At the ML-HSE06 level, Li on the Hg site (LiHg) in HgBa3Te4 (Pmn2_1) (remark: further charges may be stable) shows an acceptor level (0/-1) below Ec of 1.58 eV.